Estimates, from a fitted model

For each compound: ML-estimated volume per atom [Å³]; ML-estimated formation enthalpy [eV/atom]; ML-estimated highest optical phonon frequency [wavenumbers]; ML-estimated melting point [kelvin]; ML-estimated bulk modulus [gigapascals]
Gd1.3Tm0.7BiO2 (gadolinium thulium bismuth oxide), 20.0, -2.86, 511, 1803, 71
Sr3YRhO6 (strontium yttrium rhodium oxide), 14.18, -2.87, 603, 2113, 126
Sr2GeS4, 25.3, -1.64, 420, 1500, 39.0
H4C6NClO, 11.12, -0.10, 3315, 523, 11.5
F7GeK3, 15.53, -2.97, 589, 939, 31.1
K3InTe3 (potassium indium telluride), 39.7, -1.01, 188, 933, 14.3
Ag4WS5, 22.8, -0.31, 439, 964, 30.4
Rb2SiSe3, 33.3, -1.17, 494, 907, 15.9